Surrogate-model predictions

ML-HSE run on Si, bismuth–beryllium defect pair (Bi_Si–Be_Si) finished: binding energy (> 0 is attractive) for EF = Ev + Eg/2 = 1.23 eV